Machine-learning estimates for materials that may not exist:

ML-r²SCAN+rVV10 run on amorphous Al0.79La0.21O1.5 (remark: a learned potential made the glass) finished: mass density ρm = 4.01 g/cm³
ML-r²SCAN+rVV10 run on amorphous Ge0.42Sb0.14Te0.16Se0.28 (remark: a learned potential made the glass) finished: mass density ρm = 5.23 g/cm³
ML-r²SCAN+rVV10 run on amorphous Si31Mo26Hf23Ti20 oxide (remark: a learned potential made the glass) finished: mass density ρm = 4.73 g/cm³
ML-r²SCAN+rVV10 run on amorphous Si0.51Na0.49O1.27 (remark: a learned potential made the glass) finished: mass density ρm = 2.42 g/cm³